Co2(NiO3)Cl2 (P21/m) by ML-r²SCAN+U+rVV10 -> hole eff. mass 2.7 m₀
K₃CaTb₃HfO₉ (P2₁, No. 4) by ML-r2SCAN meta-GGA -> hole eff. mass 3.2 m₀
CrO₂Br₂ (Cc, No. 9) by ML-r²SCAN+rVV10 -> hole eff. mass 4 m₀
NaSbF6 (P-31c) by ML-r2SCAN meta-GGA -> hole eff. mass 34 m₀
Li₂ScAsSe₄ (P2/m, No. 10) by ML-r2SCAN meta-GGA -> hole eff. mass 0.5 m₀
Ag3UBr2Cl6 (C2/m) by ML-r²SCAN+U -> hole eff. mass 1.6 m₀
CaMnSi₄SnP₈Os₂ (P1̄, No. 2) by ML-r2SCAN meta-GGA -> hole eff. mass 1.3 m₀
TlCuCoCl₄ (I4̄, No. 82) by ML-r²SCAN+U+rVV10 -> hole eff. mass 9 m₀
FrGdO₂ (P6₃/mmc, No. 194) by ML-r2SCAN meta-GGA -> hole eff. mass 3.1 m₀
Y₂CrAsO₆ (P2₁/c, No. 14) by ML-r²SCAN+U -> hole eff. mass 2.8 m₀
Na₂VF₅ (P2₁/c, No. 14) by ML-r²SCAN+U -> hole eff. mass 33 m₀
Ba3Mn2PtO9 (C2/m) by ML-r²SCAN+U -> hole eff. mass 5 m₀
Rb₅AsS₄F₂ (Amm2, No. 38) by ML-r²SCAN+rVV10 -> hole eff. mass 6 m₀
SrSc₄Si₅O₁₇ (P2₁/m, No. 11) by ML-r2SCAN meta-GGA -> hole eff. mass 7 m₀
Ge₉H₁₀N₄O (P1̄, No. 2) by ML-r²SCAN+rVV10 -> hole eff. mass 1.7 m₀
SrCdAsI (R3̄m, No. 166) by ML-r²SCAN+rVV10 -> hole eff. mass 1.0 m₀
YBi₂O₄I (P4/mmm, No. 123) by ML-r2SCAN meta-GGA -> hole eff. mass 0.7 m₀
SrZrGe2O7 (P21/c) by ML-r²SCAN+rVV10 -> hole eff. mass 5 m₀
C₆H₁₀Ag₂I₂N₂S₂ (P1̄, No. 2) by ML-r²SCAN+rVV10 -> hole eff. mass 2.9 m₀
LiCaP3O9 (P-1) by ML-r2SCAN meta-GGA -> hole eff. mass 10 m₀
Ca₄HfTi₃O₁₂ (I4mm, No. 107) by ML-r2SCAN meta-GGA -> hole eff. mass 1.9 m₀
CoMn₂Ti₃(PO₄)₆ (P1, No. 1) by ML-r²SCAN+U -> hole eff. mass 21 m₀
CaAc₂ThN₄ (Fmm2, No. 42) by ML-r2SCAN meta-GGA -> hole eff. mass 0.8 m₀
Ce₄Mn₅VO₁₅ (P1, No. 1) by ML-r²SCAN+U -> hole eff. mass 7 m₀
CaAgAs (P6₃mc, No. 186) by ML-r²SCAN+rVV10 -> hole eff. mass 0.19 m₀
Sr₅CaS₆ (C2/m, No. 12) by ML-r²SCAN+rVV10 -> hole eff. mass 0.9 m₀
Mg3Sr4(YO3)3F5 (P63mc) by ML-r2SCAN meta-GGA -> hole eff. mass 2.7 m₀
C6H10Zn2I2N2S2 (P-1) by ML-r²SCAN+rVV10 -> hole eff. mass 4 m₀
MgBe2Te3 (Fdd2) by ML-r²SCAN+rVV10, averaged at 300 K -> average effective mass of holes 0.6 m₀
Rb₂Yb₂SbP (P4mm, No. 99) by ML-r²SCAN+rVV10 -> hole eff. mass 39 m₀
C₃H₈N₁₀O (P1̄, No. 2) by ML-r2SCAN meta-GGA -> hole eff. mass 11 m₀
CeInBr4Cl3 (P1) by ML-r²SCAN+rVV10 -> hole eff. mass 5 m₀